These notes report only estimates from a machine-learned model of what the named methods would give, not calculations or measurements. Some random noise has been added.

For Ba on Ge's site next to interstitial Ag in zinc-blende SiGe (F-43m, an ordered alloy), the ML-hybrid DFT (HSE06) Eb (neutral pair from neutral constituents, > 0 is attractive) is 2.4 eV.
Checked the ML-DFT (r2SCAN) segregation energy per dopant atom for an interstitial Co atom placed at the Hf3Ge2-on-Si(001) interface (remark: an idealized interface) and got about -2.34 eV.
Based on ML-hybrid DFT (HSE06), the vacancy-dopant cluster binding energy (amount by which the neutral cluster lies below all its isolated neutral parts) for a cluster of one Mg and three N substituted next to a vacancy in diamond cubic Si (Fd-3m) is estimated at about 8.39 eV.
The binding energy (positive if they attract) (between neutral defects) for a substitutional Cd impurity complexed with a substitutional Pt impurity in α-germanium, according to ML-hybrid DFT (HSE06), is about 0.55 eV.
Turning to CuAu(101) on rutile-structured SnO2(101) with a sheet density of 1.3e15 C atoms per cm² where the two meet (remark: not checked against measurements), the ML-DFT (r2SCAN) separation energy per unit area (after relaxation, impurity kept on the side that minimizes the energy) amounts to 0.15 J/m².
Based on ML-r2SCAN+rVV10, the interfacial work of separation (both surfaces relaxed, impurity retained by the one that binds it more strongly) for Cd(0001) on litharge-structured SnO(001) with Mn at 11.3 atoms per nm² where the two meet (remark: this method failed a lab check: a work of adhesion's change between two substrates) is estimated at 1.1 J/m².
Modelling interstitial Fe at the junction of Au and Si(110) (remark: an idealized interface) with ML-DFT (r2SCAN), one finds that the interface segregation energy (referenced to the dopant inside the semiconductor, negative if the best interface site attracts it) is about -1.1 eV.
In the ML-DFT (r2SCAN) description of Ni at an interstitial site at the plane of contact between NiGa and Si(001) (remark: an idealized interface), the bulk-to-interface segregation energy is about -1.7 eV.
Estimated segregation energy (dopant energy at the best interface site minus that inside the semiconductor) for an interface between Tl and Ge(001) containing the S_i defect (remark: an idealized interface) (ML-DFT (r2SCAN)): about -2.7 eV.
Our ML-hybrid DFT (HSE06) estimate of the stepwise interstitial binding energy for one Na atom in an interstitial position added to the vacancy-centred S3V cluster in diamond cubic silicon (remark: all defects neutral) is 2.78 eV.
For reference, the ML-DFT (r2SCAN) dopant segregation energy for C at an interstitial site at the plane of contact between YRh5 and Si(110) (remark: an idealized interface) is -2.6 eV.
For the Ru(0001)/GeO2(0001) (quartz type) boundary decorated with Mg impurities at 2.4e14 cm⁻² (remark: this method failed a lab check: a work of adhesion's change between two substrates), the ML-r2SCAN+rVV10 relaxed separation work (lower of the values for leaving the impurity on the film or on the substrate) is about 2.19 J/m².
